A machine-learned model estimated all of the following values to approximate the stated functional; they are not calculations or measurements. Some random noise has been added.

The ML-estimated r2SCAN number for the bulk-to-interface segregation energy of Pt at an interstitial site at the plane of contact between WNi4 (relaxed from COD 1523560) and Si(110) (remark: an idealized interface) is -2.4 eV.
Q: What is the ML-estimated r2SCAN minimum segregation energy (interface minus semiconductor interior, at the most favourable site) for one Pd atom in an interstitial position at the interface between Cr3Si (A15) and Si(110) (remark: an idealized interface)? A: -2.02 eV.
For one B atom in place of a host Si atom placed at the amorphous AlO1.29N0.14-on-Si(100) interface (remark: an idealized interface; a learned potential made the glass), the dopant segregation energy (positive if the dopant prefers the semiconductor interior to every interface site) at the ML-estimated r2SCAN level of theory is about -0.8 eV.
With exchange and correlation described by ML-estimated r2SCAN, the dopant segregation energy for one Cl atom in an interstitial position sitting between the Pd5B2 film and the Si(111) surface (remark: an idealized interface) is about -3.3 eV.
For the segregation energy per atom (most stable interface position minus a position inside the semiconductor) of one In atom in place of a host Si atom at the interface of Si(100) with an overlayer of GdSi2 (remark: an idealized interface), ML-estimated r2SCAN yields -1.7 eV.
The ML-estimated r2SCAN result for the segregation energy (dopant energy at the best interface site minus that inside the semiconductor) of an extra Co atom between lattice sites at the interface between Lu and Si(111) (remark: an idealized interface) is -2.5 eV.
When an extra vanadium atom between lattice sites at the boundary between Si(110) and a film of TiPt3 (remark: an idealized interface) is treated with ML-estimated r2SCAN, the segregation energy is -2.0 eV.
ML-estimated r2SCAN | a single Mo interstitial at the boundary between Si(100) and a film of Er5Si3 (remark: an idealized interface) | interface segregation energy | -2.2 eV
Result for a single Mg atom replacing Si at the interface between amorphous Hf0.5Zr0.5O1.45N0.36 and Si(100) (remark: an idealized interface; a learned potential made the glass), ML-estimated r2SCAN level, segregation energy (final minus initial energy as the dopant leaves the semiconductor interior for the best interface site): -2.0 eV.
The ML-estimated r2SCAN result for the segregation energy (dopant energy at the best interface site minus that inside the semiconductor) of GdSi2 on Si(100) with the Hf_i defect at the interface (remark: an idealized interface) is about -3.16 eV.
[ML-estimated r2SCAN] The segregation energy (energy change on moving the dopant from inside the semiconductor to its most stable interface site) for an interface between amorphous Y0.6B0.4O1.5 and Si(100) containing an interstitial Ru atom (remark: an idealized interface; a learned potential made the glass) is -0.4 eV.
We report the ML-estimated r2SCAN interface segregation energy (referenced to the dopant inside the semiconductor, negative if the best interface site attracts it) for one Zn atom in an interstitial position placed at the Hf5Si3 (Mn5Si3 type)-on-SiGe(110) interface (remark: an idealized interface) as -1.7 eV.
The best-site segregation energy for substitutional S on the Ge site at the Ge(110) face beneath a layer of Mo3Ge (A15) (remark: an idealized interface), according to ML-estimated r2SCAN, is about -2.7 eV.
This section concerns a substitutional Zn atom in the interfacial region of WGe2 (MoSi2 type)/Si(100) (remark: an idealized interface), whose segregation energy (final minus initial energy as the dopant leaves the semiconductor interior for the best interface site) in ML-estimated r2SCAN is -1.1 eV.
The predicted bulk-to-interface transfer energy (dopant energy at the best interface site minus that in the semiconductor) for the Mg-on-Ge substitution at the buried interface of Pt3Si (cementite type)-covered Ge(111) (remark: an idealized interface), using ML-estimated r2SCAN, is about -2.09 eV.
Entry for the P_Si substitutional defect located at the SiGe(100)/C49-TiSi2 boundary (remark: an idealized interface): ML-estimated r2SCAN segregation energy per dopant atom = -1.70 eV.
